Properties predicted by machine learning (not simulated directly):

When the InGaAs<sub>2</sub>(110)/TaNi<sub>3</sub> interface is calculated with ML-r2SCAN with HSE06 band edges (remark: this method failed a lab check), the electron injection barrier is -0.11 eV.
When the O-terminated diamond(100)/Ni<sub>2</sub>B interface is calculated with ML-r2SCAN with HSE06 band edges (remark: this method failed a lab check), the electron injection barrier is 2.97 eV.
When TaMoN on CdTe(001) is calculated with ML-r2SCAN with HSE06 band edges (remark: this method failed a lab check), the electron injection barrier is 0.38 eV.
We ran ML-r2SCAN with HSE06 band edges on the AlGaSb<sub>2</sub>(001)/LaZn interface (remark: this method failed a lab check) and found that its electron injection barrier is 0.11 eV.
When the AlGaN<sub>2</sub>(10-10)/ZrNi interface is calculated with ML-r2SCAN with HSE06 band edges (remark: this method failed a lab check), the electron injection barrier is 1.58 eV.
When the β-Ga<sub>2</sub>O<sub>3</sub>(100)/YC<sub>2</sub> interface is calculated with ML-r2SCAN with HSE06 band edges (remark: this method failed a lab check), the electron injection barrier is 0.04 eV.
When the InAlP<sub>2</sub>(001)/ScCo interface is calculated with ML-r2SCAN with HSE06 band edges (remark: this method failed a lab check), the electron injection barrier is 0.81 eV.
When the ZnO(000-1)/Ta<sub>2</sub>AlC interface is calculated with ML-r2SCAN with HSE06 band edges (remark: this method failed a lab check), the electron injection barrier is 0.06 eV.
When the Si(100)/Hf<sub>5</sub>Si<sub>3</sub> interface, with segregated Mo is calculated with ML-r2SCAN with HSE06 band edges (remark: this method failed a lab check), the electron injection barrier is 0.30 eV.
We ran ML-r2SCAN with HSE06 band edges on the c-BN(001)/PdH interface (remark: this method failed a lab check) and found that its electron injection barrier is 3.24 eV.
When the H-terminated diamond(110)/TiCu<sub>2</sub>Al interface is calculated with ML-r2SCAN with HSE06 band edges (remark: this method failed a lab check), the electron injection barrier is 4.91 eV.
We ran ML-r2SCAN with HSE06 band edges on IrTe2 on Si(001), with segregated Cl (remark: this method failed a lab check) and found that its electron injection barrier is 0.58 eV.
We ran ML-r2SCAN with HSE06 band edges on Ti3AlC2 on InAlAs2(001) (remark: this method failed a lab check) and found that its electron injection barrier is 0.42 eV.
When the Si(100)/TaSn<sub>2</sub> interface, with segregated Zr is calculated with ML-r2SCAN with HSE06 band edges (remark: this method failed a lab check), the electron injection barrier is 0.43 eV.
When the c-BN(001)/TiTe interface is calculated with ML-r2SCAN with HSE06 band edges (remark: this method failed a lab check), the electron injection barrier is 2.87 eV.
When the Ge(111)/Nb<sub>3</sub>Ir interface is calculated with ML-r2SCAN with HSE06 band edges (remark: this method failed a lab check), the electron injection barrier is 0.52 eV.
When the GaN(10-10)/Ti<sub>2</sub>Cu<sub>3</sub> interface is calculated with ML-r2SCAN with HSE06 band edges (remark: this method failed a lab check), the electron injection barrier is 0.58 eV.
When the CdTe(001)/WB interface is calculated with ML-r2SCAN with HSE06 band edges (remark: this method failed a lab check), the electron injection barrier is 0.43 eV.
We ran ML-r2SCAN with HSE06 band edges on CuAl2 on Si(110) (remark: this method failed a lab check) and found that its electron injection barrier is 0.62 eV.
We ran ML-r2SCAN with HSE06 band edges on LaPd3 on CdZnTe2(110) (remark: this method failed a lab check) and found that its electron injection barrier is 0.37 eV.
When the ZnO(10-10)/RuSb interface is calculated with ML-r2SCAN with HSE06 band edges (remark: this method failed a lab check), the electron injection barrier is 0.18 eV.
When the InAlAs<sub>2</sub>(001)/PtBi<sub>2</sub> interface is calculated with ML-r2SCAN with HSE06 band edges (remark: this method failed a lab check), the electron injection barrier is 0.71 eV.
When the Ga<sub>2</sub>AsSb(001)/Y<sub>2</sub>In interface is calculated with ML-r2SCAN with HSE06 band edges (remark: this method failed a lab check), the electron injection barrier is -0.19 eV.
We ran ML-r2SCAN with HSE06 band edges on the Si(110)/Zr<sub>3</sub>Ir interface, with segregated Sb (remark: this method failed a lab check) and found that its electron injection barrier is 0.29 eV.
When RhIn on diamond(001) is calculated with ML-r2SCAN with HSE06 band edges (remark: this method failed a lab check), the electron injection barrier is 4.50 eV.
We ran ML-r2SCAN with HSE06 band edges on TaNi2 on 4H-SiC(000-1) (remark: this method failed a lab check) and found that its electron injection barrier is 1.35 eV.
When the Ge(110)/Hf<sub>2</sub>Ni interface is calculated with ML-r2SCAN with HSE06 band edges (remark: this method failed a lab check), the electron injection barrier is 0.51 eV.
When the InP(100)/Zr<sub>2</sub>Ga interface is calculated with ML-r2SCAN with HSE06 band edges (remark: this method failed a lab check), the electron injection barrier is 0.29 eV.
We ran ML-r2SCAN with HSE06 band edges on Ca5Sb3 on In2AsP(001) (remark: this method failed a lab check) and found that its electron injection barrier is -0.31 eV.
When the Si(110)/YS interface is calculated with ML-r2SCAN with HSE06 band edges (remark: this method failed a lab check), the electron injection barrier is 0.73 eV.
We ran ML-r2SCAN with HSE06 band edges on the Si(111)/MgIn interface, with segregated Ca (remark: this method failed a lab check) and found that its electron injection barrier is 0.50 eV.
We ran ML-r2SCAN with HSE06 band edges on the 4H-SiC(000-1)/TiRh<sub>3</sub> interface (remark: this method failed a lab check) and found that its electron injection barrier is 1.34 eV.